Formula	Symmetry	Case	Functional	Median phonon mean free path for heat conduction [nm]
BiCuFe₄Mg₂O₁₁	#2	at T = 300 K	ML-r²SCAN	81